Approximate values from a learned model (not calculations)

Task: estimate the ML-r2SCAN and r2SCAN+rVV10 result for ZnAlSbSe [R3m].
Answer: electronic permittivity 8.2

Task: estimate the ML-r2SCAN meta-GGA result for La3Ni (001) [Pnma].
Answer: adsorption energy of HCOO by r2SCAN -3.88 eV

Task: estimate the ML-r2SCAN with HSE06's shift result for a-(Ta2O5)0.331(Nb2O5)0.244(TiO2)0.378(SiO2)0.047 (remark: a learned potential made the glass; this method failed a lab check).
Answer: estimated Tauc gap 4.26 eV

Task: estimate the ML-r2SCAN+rVV10 result for LiTiZrIr2CuSn2 [P-1] (temperature: 300).
Answer: mean lattice thermal conductivity with one isotope of each element at 300 K by the Boltzmann equation in r2SCAN 1.74 W/(m K)

Q: What does ML-r2SCAN+rVV10 give for amorphous Al75La16Mg9 oxynitride with 54% N (remark: a learned potential made the glass)?
A: The density is 3.83 g/cm³.

Q: What does ML-r2SCAN+rVV10 give for Sn(110) (I41/amd)/TiN(100) (Fm-3m) (remark: this method failed a lab check)?
A: The work of separation is 0.98 J/m².

Q: What does ML-r2SCAN meta-GGA give for a-SiO2–Al2O3–Y2O3 (90.1 mol% SiO2, 7.7 mol% Al2O3, 2.2 mol% Y2O3) (remark: a learned potential made the glass)?
A: The formation energy is -2.96 eV/atom.

Task: estimate the ML-r2SCAN on a learned potential's paths result for Si vacancy (v_Si) diffusion in molybdenum disilicide [Cmcm] (path: the easiest).
Answer: migration barrier 0.48 eV